Machine-learning estimates, not calculations

hafnon, HfSiO4, Ba_Hf-Ni_i pair
functional: surrogate HSE06
remark: shallow levels aren't counted
transition level for 0/-1 relative to the VBM: 3.49 eV

wurtzite AlN, Nb on Al's site next to interstitial K
functional: ML-HSE06
Fermi-level-dependent binding energy at the valence band's top: -0.86 eV

crystalline InGaZnO4, with Ga and Zn ordered in rows, Ba at a site normally held by Ga next to the Ga vacancy
functional: ML-HSE06
remark: shallow levels aren't counted
0/-1 thermodynamic level (from VBM): 1.65 eV

beta-Ga2O3 (space group C2/m), Mg in place of one Ga atom next to substitutional Ta on the Ga sublattice
functional: surrogate HSE06
remark: shallow levels aren't counted
+1/0 level relative to the VBM: 3.79 eV

4H-SiC, B on C's site next to Bi on C's site
functional: ML-predicted HSE06
binding energy (positive if they attract) (B_C(-1) + Bi_C(+1) → B_C–Bi_C(0)): 0.74 eV

diamond, C-site Pt with an adjacent C vacancy, q = 0
functional: surrogate r2SCAN
migration barrier: 8.32 eV

α-Al2O3, interstitial Fe next to interstitial H
functional: ML-predicted HSE06
remark: shallow levels aren't counted
+3/+2 level relative to the VBM: 2.75 eV

monoclinic HfO2, Sn at a site normally held by Hf in the first coordination shell of Mo on the Hf sublattice
functional: ML-predicted HSE06
remark: shallow levels aren't counted
depth of the +1/0 level below the CBM: 2.41 eV

wurtzite GaN, complex of interstitial Fe and Zn at a site normally held by Ga at nearest-neighbour separation
functional: ML-estimated HSE06
pair binding energy (Zn_Ga(-1) + Fe_i(+1) → Zn_Ga–Fe_i(0)): 0.87 eV

bixbyite In2O3 (space group Ia-3), Ga on In's site next to interstitial Na
functional: ML-predicted HSE06
fixed-charge binding energy for Ga_In(0) + Na_i(+1) → Ga_In–Na_i(+1): 0.23 eV

rutile SnO2, Al on Sn's site next to interstitial K
functional: ML-estimated HSE06
remark: shallow levels aren't counted
transition level below conduction band (+1/0): 2.42 eV

GaAs, Nb interstitial with charge +1, zinc-blende
functional: ML-estimated r2SCAN
diffusion barrier: 1.43 eV